Learned estimates of DFT results for materials that may not exist:

Crystal & Space group & Case & Functional & Remark & Result \\
\hline
orthorhombic BiBaNa & Pnma, orthorhombic & - & ML-r2SCAN, quasi-harmonic to first order & - & mean linear thermal expansion coefficient at 300 K from r2SCAN 20.8 10⁻⁶/K \\
C (111) [Fd-3m] covered by CoGa (110) [Pm-3m], lattice match 3 & - & - & ML-r2SCAN+rVV10 with HSE06 band edges & this method failed a lab check & electron injection barrier 4.35 eV \\
hexagonal Ag$_{6}$CoZnNb$_{3}$Li$_{3}$(10-10) surface & P-6m2, hexagonal & - & ML-r2SCAN & - & electron work function 3.71 eV \\
melt-quenched amorphous (TeO$_{2}$)$_{0.82}$(ZnO)$_{0.12}$(GeO$_{2}$)$_{0.06}$ & - & - & ML-r2SCAN & a learned potential made the glass & static dielectric constant ε$_{0}$ 20.3 \\
orthorhombic Pd$_{6}$Ni$_{2}$Te(114) surface & Immm, orthorhombic & - & ML-RPBE & - & ΔE_N (RPBE) 0.58 eV \\
Au(111) on SnO2(101) (rutile structure) & - & - & ML-r2SCAN+rVV10 with HSE06 band edges & - & electron injection barrier 0.12 eV \\
Ge$_{0.625}$Si$_{0.375}$/Ge$_{0.90625}$Si$_{0.09375}$ heterojunction, coherently strained to (001)-oriented Si$_{0.375}$Ge$_{0.625}$ & - & - & ML-HSE06+SOC & this method failed a lab check & conduction band step from Si$_{0.375}$Ge$_{0.625}$ to Si$_{0.09375}$Ge$_{0.90625}$ 0.15 eV \\
tetragonal Bi$_{2}$O$_{2}$BrCl & P4/nmm, tetragonal & - & ML-r2SCAN & - & electronic contribution to the dielectric constant 5.69 \\
Cu3Au(111) on V-ended V3Si(111) (A15 structure) & - & - & ML-r2SCAN+rVV10 & this method failed a lab check & separation work 3.35 J/m² \\
melt-quenched amorphous (Bi$_{2}$O$_{3}$)$_{0.5}$(Ta$_{2}$O$_{5}$)$_{0.43}$(Nb$_{2}$O$_{5}$)$_{0.07}$ & - & - & ML-r2SCAN+rVV10 & a learned potential made the glass & Young's modulus (Y) 66 GPa \\
melt-quenched amorphous (P$_{2}$O$_{5}$)$_{0.852}$(SiO$_{2}$)$_{0.148}$ & - & - & ML-r2SCAN & a learned potential made the glass & static dielectric constant ε$_{0}$ 5.14 \\
crystalline TiAlN$_{2}$ deposited on Al$_{2}$O$_{3}$, with 2 interfacial O atoms per nm² & - & - & ML-r2SCAN & a learned potential made the glass & work of adhesion W$_{ad}$ for rigid separation 3.33 J/m² \\
monoclinic PaKRb$_{2}$S$_{4}$(001) surface & P2/m, monoclinic & - & ML-RPBE & - & ΔE_H (RPBE) 0.66 eV \\
TiNi on O-terminated diamond(110) & - & - & ML-r2SCAN with HSE06 band edges & this method failed a lab check & electron injection barrier 3.10 eV \\
orthorhombic Cr$_{10}$NaP$_{8}$ & Pmn2$_{1}$, orthorhombic & - & ML-r2SCAN & - & intrinsic resistivity at 300 K 155 μΩ·cm \\
a-Fe$_{76}$W$_{8}$Co$_{4}$B$_{12}$ (at.%) & - & - & ML-r2SCAN & a learned potential made the glass & formation energy 0.14 eV per atom \\
tetragonal Cd$_{4}$Rh$_{2}$K & P4$_{2}$/mnm, tetragonal & - & ML-PBEsol & - & bulk modulus K 67 GPa \\
amorphous Si0.8Sr0.2O1.8 on 4H-SiC & - & - & ML-r2SCAN with hybrid band edges & a learned potential made the glass; this method failed a lab check & conduction band step from 4H-SiC to Si$_{0.8}$Sr$_{0.2}$O$_{1.8}$ 2.42 eV \\
Pb$_{0.5}$Ca$_{0.5}$ZrO$_{3}$/PbTi$_{0.75}$Zr$_{0.25}$O$_{3}$ heterojunction, coherently strained to (001)-oriented Ba$_{0.5}$Sr$_{0.5}$Zr$_{0.75}$Hf$_{0.25}$O$_{3}$ & - & - & an ML model of a dielectric-dependent hybrid+SOC & this method failed a lab check & valence band step from PbZr$_{0.25}$Ti$_{0.75}$O$_{3}$ to Ca$_{0.5}$Pb$_{0.5}$ZrO$_{3}$ -0.03 eV \\
Au5Ge & Cmmm & (111) surface & ML-PBEsol & - & surface energy γ 0.83 J/m² \\
LiBa2CaLaSi2N6 & Cc & (50-2) surface & ML-r2SCAN & - & valence band maximum below the vacuum level 2.19 eV \\
BaO (100) [Fm-3m] covered by Al (100) [Fm-3m] & - & - & ML-r2SCAN+rVV10 with HSE06 band edges & this method failed a lab check & electron injection barrier 0.41 eV \\
Zn deposited on Al$_{2}$O$_{3}$, with 4.5 interfacial O atoms per nm² & - & - & ML-r2SCAN & a learned potential made the glass & work of adhesion W$_{ad}$ for rigid separation 2.53 J/m² \\
melt-quenched amorphous Si$_{0.58}$Y$_{0.33}$Sc$_{0.09}$O$_{1.369}$N$_{0.28}$ & - & - & ML-r2SCAN & a learned potential made the glass & estimated band gap E$_{g}$ including band-tail states 3.75 eV \\
monoclinic NbS$_{3}$ & P2$_{1}$/c, monoclinic & Br$_\text{S}$ & ML-r2SCAN+rVV10 with HSE06 band edges & further charges may be stable & charge-state transition level (0/-1) referenced to the VBM 0.66 eV \\
triclinic SiAg$_{2}$Sn$_{3}$Hg$_{4}$S$_{13}$ & P1, triclinic & - & ML-r2SCAN & - & bulk modulus K 32.1 GPa \\
Sr3TlN & Pm-3m & (111) surface & ML-r2SCAN+rVV10 & - & electron work function 3.05 eV \\
SnBi2Mo3O13 & P21/c & - & ML-r2SCAN+rVV10 & - & estimated electronic band gap 2.08 eV \\
monoclinic MgSc$_{3}$Ca & C2/m, monoclinic & - & ML-r2SCAN & - & estimated electronic band gap 0.00 eV \\
Ag$_{0.5}$K$_{0.5}$NbO$_{3}$/BaGe$_{0.75}$Ti$_{0.25}$O$_{3}$ heterojunction, coherently strained to (001)-oriented SrTiO$_{3}$ & - & - & an ML model of a dielectric-dependent hybrid+SOC & this method failed a lab check & conduction band step from K$_{0.5}$Ag$_{0.5}$NbO$_{3}$ to BaTi$_{0.25}$Ge$_{0.75}$O$_{3}$ 0.51 eV \\
Al0.1875Ga0.8125As/In0.125Al0.875P on GaAs(001) & - & - & ML-HSE06+SOC & this method failed a lab check & valence band step from In$_{0.125}$Al$_{0.875}$P to Al$_{0.1875}$Ga$_{0.8125}$As 0.76 eV \\
hexagonal ordered CaSe$_{0.5}$S$_{0.5}$ & P-6m2, hexagonal & - & ML-r2SCAN & - & electronic contribution to the dielectric constant 4.80 \\